Estimated by a model fitted to DFT

With ML-predicted DFT-HSE06, we obtain for Cu on B's site next to Zn on B's site in h-BN [P63/mmc] a binding energy (positive if they attract) (between neutral defects) of 0.98 eV.
With ML-estimated DFT-HSE06, we obtain for a nearest-neighbor Fe<sub>i</sub>–Fe<sub>i</sub> pair in α-aluminum(III) oxide a binding energy (positive if they attract) (between neutral defects) of 0.66 eV.
With surrogate DFT-HSE06, we obtain for a nearest-neighbor Sb<sub>Mg</sub>–H<sub>i</sub> pair in rock-salt magnesium monoxide a binding energy (positive if they attract) (Sb_Mg(0) + H_i(-1) → Sb_Mg–H_i(-1)) of 1.03 eV.
With ML-predicted DFT-HSE06, we obtain for a nearest-neighbor Hf<sub>Zn</sub>–Sn<sub>In</sub> pair in indium gallium zinc oxide [P2/m, No. 10] (ordered mixed crystal) a binding energy (positive if they attract) (Hf_Zn(+2) + Sn_In(+1) → Hf_Zn–Sn_In(+3)) of -0.5 eV.
Calculations on a nearest-neighbor I<sub>P</sub>–Ti<sub>In</sub> pair in zinc-blende indium monophosphide with ML-predicted DFT-HSE06 (remark: shallow levels aren't counted) yield a transition level above valence band (+3/+2) of 0.15 eV.
Calculations on a nearest-neighbor Lu<sub>Ti</sub>–Mg<sub>Ti</sub> pair in tetragonal strontium titanium trioxide with estimated DFT-HSE06 (remark: shallow levels aren't counted) yield a transition level below conduction band (0/-1) of 2.9 eV.
Calculations on a nearest-neighbor As<sub>O</sub>–Ca<sub>Sn</sub> pair in rutile tin(IV) oxide with estimated DFT-HSE06 (remark: shallow levels aren't counted) yield a transition level above valence band (+1/-1) of 2.47 eV.
Calculations on Fe on Ga's site next to Te on O's site in β-Ga2O3 [C2/m] with ML-predicted DFT-HSE06 (remark: shallow levels aren't counted) yield a transition level above valence band (+5/+4) of 0.58 eV.
With estimated DFT-HSE06, we obtain for Si on N's site next to Zn on Si's site in β-Si3N4 [P63/m] (remark: shallow levels aren't counted) a transition level above valence band (0/-1) of 2.74 eV.
Calculations on a nearest-neighbor Al<sub>Si</sub>–N<sub>C</sub> pair in 3C-carborundum [F-43m, No. 216] with ML-predicted DFT-HSE06 yield a binding energy (positive if they attract) (Fermi level at mid-gap) of 0.95 eV.
With ML-DFT-HSE06, we obtain for a nearest-neighbor N<sub>O</sub>–P<sub>O</sub> pair in alpha-quartz silicon(IV) oxide [P3<sub>2</sub>21, No. 154] a binding energy (positive if they attract) (between neutral defects) of 2.39 eV.
With ML-predicted DFT-r2SCAN, we obtain for vanadium migration by the interstitial mechanism in ZnTe [F-43m] (zinc-blende, charge +2) a migration barrier of 1.24 eV.
With ML-DFT-HSE06, we obtain for a nearest-neighbor Si<sub>Hf</sub>–W<sub>Hf</sub> pair in polar orthorhombic hafnium(IV) oxide [Pca2<sub>1</sub>, No. 29] a binding energy (positive if they attract) (Si_Hf(-2) + W_Hf(-4) → Si_Hf–W_Hf(-6)) of -0.66 eV.
With estimated DFT-HSE06, we obtain for Ta on In's site next to Zr on In's site in CuAu-I ordered InGaAs2 [P-4m2] (an ordered alloy) a binding energy (positive if they attract) (between neutral defects) of 0.08 eV.
With surrogate DFT-HSE06, we obtain for a nearest-neighbor C<sub>S</sub>–Na<sub>Mo</sub> pair in 2H-moly disulfide (remark: shallow levels aren't counted) a transition level above valence band (-1/-2) of 1.05 eV.
Calculations on a nearest-neighbor Al<sub>Sn</sub>–S<sub>O</sub> pair in alpha-tin(II) oxide with estimated DFT-HSE06 (remark: shallow levels aren't counted) yield a transition level above valence band (+1/0) of 0.27 eV.
Calculations on a nearest-neighbor P<sub>Zn</sub>–Ni<sub>i</sub> pair in wurtzite zinc monoxide with ML-predicted DFT-HSE06 (remark: shallow levels aren't counted) yield a transition level above valence band (+2/+1) of 1.61 eV.
Calculations on a nearest-neighbor Sn<sub>Zr</sub>–N<sub>i</sub> pair in monoclinic zirconium(IV) oxide [P2<sub>1</sub>/c, No. 14] with surrogate DFT-HSE06 yield a binding energy (positive if they attract) (Sn_Zr(+1) + N_i(+3) → Sn_Zr–N_i(+4)) of 0.36 eV.
With ML-DFT-HSE06, we obtain for a nearest-neighbor As<sub>N</sub>–Lu<sub>Al</sub> pair in wurtzite aluminium nitride a binding energy (positive if they attract) (As_N(+3) + Lu_Al(+1) → As_N–Lu_Al(+4)) of 0.95 eV.
With surrogate DFT-HSE06, we obtain for a nearest-neighbor La<sub>Ge</sub>–Ni<sub>i</sub> pair in α-quartz germanium(IV) oxide (remark: shallow levels aren't counted) a transition level above valence band (0/-1) of 3.73 eV.
With estimated DFT-HSE06, we obtain for a nearest-neighbor N<sub>As</sub>–V<sub>Al</sub> pair in zinc-blende aluminium arsenide [F-43m, No. 216] (remark: shallow levels aren't counted) a transition level above valence band (-1/-2) of 1 eV.
Calculations on Bi on Si's site next to Mg on Si's site in diamond cubic Si [Fd-3m] with estimated DFT-HSE06 yield a binding energy (positive if they attract) (Bi_Si(+1) + Mg_Si(0) → Bi_Si–Mg_Si(+1)) of 0.87 eV.
Calculations on a nearest-neighbor Na<sub>Y</sub>–Mn<sub>i</sub> pair in bixbyite yttrium sesquioxide with ML-estimated DFT-HSE06 yield a binding energy (positive if they attract) (Na_Y(0) + Mn_i(+3) → Na_Y–Mn_i(+3)) of 2.06 eV.
With ML-predicted DFT-HSE06, we obtain for diffusion of interstitial Cr in zinc-blende boron monoarsenide (q=+3) a migration barrier of 2.53 eV.
Calculations on a nearest-neighbor Ti<sub>La</sub>–Ni<sub>i</sub> pair in hexagonal lanthanum sesquioxide with ML-DFT-HSE06 yield a binding energy (positive if they attract) (Ti_La(+1) + Ni_i(+1) → Ti_La–Ni_i(+2)) of 0.49 eV.
Calculations on diffusion of interstitial W in zinc-blende gallium monophosphide (q=+1) with ML-DFT-HSE06 yield a migration barrier of 1.3 eV.
Calculations on migration of the Nb<sub>Zn</sub>–V<sub>Zn</sub> pair in zinc-blende ZnSe (q=-2) with ML-predicted DFT-HSE06 yield a migration barrier of 1.63 eV.
Calculations on a nearest-neighbor P<sub>Ga</sub>–Y<sub>Ga</sub> pair in wurtzite gallium mononitride with ML-predicted DFT-HSE06 yield a binding energy (positive if they attract) (Fermi level at mid-gap) of 0.29 eV.
Calculations on migration of the Pd<sub>Ge</sub>–V<sub>Ge</sub> pair in diamond-cubic germanium (q=0) with ML-predicted DFT-r2SCAN yield a migration barrier of 0.92 eV.
With ML-estimated DFT-HSE06, we obtain for a nearest-neighbor Li<sub>Ga</sub>–Sc<sub>Ga</sub> pair in zinc-blende gallium monoarsenide [F-43m, No. 216] a binding energy (positive if they attract) (Li_Ga(-2) + Sc_Ga(0) → Li_Ga–Sc_Ga(-2)) of 0.01 eV.
Calculations on migration of the Cu<sub>Si</sub>–V<sub>Si</sub> pair in orthorhombic nickel monosilicide with ML-estimated DFT-r2SCAN yield a migration barrier of 1.62 eV.
With ML-estimated DFT-HSE06, we obtain for a nearest-neighbor Be<sub>Si</sub>–Zr<sub>Si</sub> pair in zircon-type hafnium(IV) silicate a binding energy (positive if they attract) (between neutral defects) of 0.65 eV.